crystal & symmetry & functional & result \\
\hline
tetragonal GaCuGeP & No. 129 & ML-r2SCAN & imaginary dielectric function ε_2 (interband only) at 5 eV 10.9 \\
orthorhombic SnYAuTe3 & No. 62 & ML-r2SCAN+rVV10 & electron DOS effective mass 0.95 m₀ \\
orthorhombic HfZrPd4C2 & No. 71 & ML-r2SCAN & single-crystal elastic constant C13 146 GPa \\
Cs8I5Br3 & R-3m & ML-r2SCAN+rVV10 and r2SCAN & hole Fröhlich coupling constant 9.7 \\
orthorhombic O4Si & No. 51 & ML-r2SCAN & atomisation energy per atom 4.81 eV/atom \\
monoclinic Sc4AgMgAl2 & No. 8 & ML-r2SCAN & imaginary dielectric function ε_2 (interband only) at 1.5 eV 24.2 \\
orthorhombic Zr2Pd3Pt3 & No. 71 & ML-r2SCAN & specific heat at constant volume at 298 K 0.176 kJ/(kg K) \\
monoclinic Ce4Pd6Al23 & No. 12 & ML-r2SCAN & volume per atom 17.9 Å3/atom \\